compound; space group; theory; remark; result
Pm-3m FeCo(110) on R-3c LaAlO3(0001); -; ML-r2SCAN+rVV10 with HSE06 band edges; this method failed a lab check; barrier height ΦBp 3.99 eV
V2Ni9Pt; C2; ML-DFT-r2SCAN; -; P(EF) -33 %
Al1 C1 Rh5; P4/mmm; ML-DFT-r2SCAN; -; ωp,min 4.82 eV
Si2 Ta3 V3; Pmm2; ML-DFT-r2SCAN; -; N(EF) 1.04 per eV per atom
PdGa (110) contact to SnO (001); -; ML-r2SCAN+rVV10 with HSE06 band edges; this method failed a lab check; barrier height ΦBp 0.41 eV
C32H34B2N4S4; P-1; ML-r2SCAN with spin–orbit coupling; -; spin splitting ΔCB 0.0 meV
K2 O5 Si1 Ti1; P4/nmm; ML-r2SCAN with spin–orbit coupling; -; spin splitting ΔCB 0.0 meV
H8C20SBr8N4O3; C2/m; ML-r2SCAN+rVV10 shifted to the HSE06 gap; -; ideal solar cell efficiency for a 0.5 μm thick absorber with direct absorption only 5.8 %
Mn1 Sm2; Immm; ML-DFT-r2SCAN; 4f moments left out; P(EF) -6 %
Na2Mg(SeO4)2·2H2O; P-1; ML-DFT-r2SCAN; -; E_coh per atom 3.87 eV/atom
Hg2 La4 Se1 Te7; R-3m; ML-r2SCAN+rVV10; -; electron DOS effective mass 0.37 m_e
As2 Ca3 Cu6 P4; Immm; ML-DFT-r2SCAN; -; ρ0λ along the best axis 18.8 ×10⁻¹⁶ Ω m²